# Surrogate-model predictions

Q: What does ML-r2SCAN+rVV10 with HSE06 band edges give for the 1L α-In2Se3 (tetrahedral In down)/Ti3C2Cl2 interface (remark: this method failed a lab check)?
A: The electron barrier is 0.59 eV.

Task: estimate the ML model of a dielectric-dependent hybrid+SOC result for the KNbO3/La0.5Bi0.5In0.5Lu0.5O3 heterojunction, (001) orientation, at the in-plane lattice constant of PrScO3 (remark: this method failed a lab check).
Answer: hole barrier from the first layer into the second -0.71 eV

Q: What does ML-r2SCAN give for a neutral Co vacancy in Co2P (I4/mcm) (Co-rich)?
A: The formation energy is 0.52 eV.

Q: What does ML-r2SCAN give for Ag2Au5Cu (#65)?
A: The plasma frequency is 7.75 eV.

Task: estimate the ML-HSE06+SOC result for the AlAsP (P fraction 0.5)/In0.4375Al0.5Ga0.0625P heterojunction, (001) orientation, at the in-plane lattice constant of GaAs (remark: this method failed a lab check).
Answer: hole barrier from the first layer into the second 0.05 eV

Task: estimate the ML-r2SCAN+rVV10 result for the (111) surface of TlInF4 (C2/c).
Answer: surface energy 0.45 J/m²

Q: What does ML-r2SCAN with HSE06 band edges give for a vanadium vacancy defect (Va_V) in Rb2CuVO4 (#216) (growth conditions giving the lowest defect formation energy) (remark: further charges may be stable)?
A: The formation energy with Fermi level in mid gap is 2.37 eV.

Task: estimate the ML-DD-RSH-CAM result for Se vacancy in AgZn2AlSe4 (I-42m) (remark: further charges may be stable).
Answer: transition level above valence band (0/-1) 2.49 eV

Task: estimate the ML-r2SCAN+rVV10 with HSE06 band edges result for Se on the Y site (Se_Y) in Y7As3Se6 (#162) (growth conditions giving the lowest defect formation energy) (remark: further charges may be stable).
Answer: formation energy with Fermi level in mid gap 3.09 eV

Q: What does ML-r2SCAN+rVV10 with HSE06 band edges give for a SrTl (110)/GaAs (110) Schottky contact (remark: this method failed a lab check)?
A: The electron barrier is 0.74 eV.

Q: What does ML-HSE06 give for CdFeRhO6 (#149)?
A: The predicted band gap is 0.59 eV.

Q: What does ML-r2SCAN+rVV10 give for amorphous Si0.51N0.42O0.07 (2.454 g/cc) (remark: a learned potential made the glass)?
A: The Young's modulus is 157 GPa.

Q: What does ML-HSE06 give for a (100) slab of ZnSm2PtO5 (#127) (from the bulk band edges) (remark: 4f levels left out)?
A: The ionization energy is 4.22 eV.

Q: What does ML-r2SCAN give for a (010) slab of Ce2Nb4BiO8 (#31)?
A: The work function is 3.31 eV.

Task: estimate the ML-r2SCAN+rVV10 result for B6H6Sb2Cl4N2 (P-1).
Answer: hole mass 1.28 m_e

Task: estimate the ML-r2SCAN+rVV10 result for amorphous In0.63Mg0.37O1.315 (remark: a learned potential made the glass).
Answer: density 5.78 g/cm³

Task: estimate the ML-r2SCAN result for ErZn2Si2 (#139) (remark: without LO-TO splitting).
Answer: highest zone-center phonon 399 cm⁻¹

Task: estimate the ML-HSE06, on the structure from r2SCANh result for BaBiCuS3 (#5).
Answer: electronic permittivity in HSE06 7.25

Q: What does ML-r2SCAN+rVV10 give for a (001) slab of Zn4SbAsBr2 (#121)?
A: The ionization energy is 5.49 eV.

Task: estimate the ML-HSE06 result for Si12H32Te2O9 (#5).
Answer: predicted band gap 4.35 eV

Q: What does ML-r2SCAN with HSE06 band edges give for a Ca5Ge3 contact on AlGaAs2 (110) (remark: this method failed a lab check)?
A: The electron barrier is 0.86 eV.

Q: What does ML-r2SCAN give for Zr9Al3Ga6Ni5Rh7 (#166)?
A: The formation energy is -0.80 eV per atom.

Task: estimate the ML-r2SCAN+rVV10 result for GeNCl (#160).
Answer: hole mass 1.47 m_e

Task: estimate the ML-DD-RSH-CAM result for a N dopant on an O site (N_O) in Bi2(SeO3)2(SeO4) (#15) (remark: further charges may be stable).
Answer: transition level above valence band (+1/0) 2.26 eV